Estimates from a network trained on simulations for known or invented materials (not calculations).

ML-r²SCAN run on amorphous As58Nb36P6 oxide (remark: a learned potential made the glass) finished: static dielectric constant = 13.7
ML-r²SCAN run on KNa5ZrO8 [Ibam] finished: mean linear thermal expansion at 300 K = 22.3 ppm/K
ML-r²SCAN+U run on ZnGeTeO6 [P321], (01-11) surface, from the bulk band edges finished: ionization energy = 8.39 eV
ML-HSE run on SnPb2O3 [P-3m1] finished: electronic permittivity = 7.64
ML-r²SCAN+rVV10 run on La(111) on SrF2(111) (fluorite structure) (remark: this method failed a lab check) finished: work of separation = 0.64 J/m²
ML-r²SCAN+rVV10 run on AgP3Se6 [C2], (011) surface finished: surface energy = 0.27 J/m2
ML-r²SCAN run on PbPdF6 [R-3], (01-12) surface finished: surface energy = 0.24 J/m2
ML-r²SCAN run on ZnReC [Imma], (211) surface finished: surface energy = 1.63 J/m2
ML-r²SCAN run on Sc8Rh3Se4S [R-3m] finished: bulk modulus = 93 GPa
ML-r²SCAN run on a-SiSrOxNy (Si:Sr = 97:3, O:N = 46:54) (remark: a learned potential made the glass) finished: static dielectric constant = 6.74
ML-r²SCAN run on P impurity in Al at T = 900 K finished: free energy of segregation to grain boundaries = -0.56 eV
ML-r²SCAN run on In2MoO6 [Pnnm] finished: bulk modulus = 121 GPa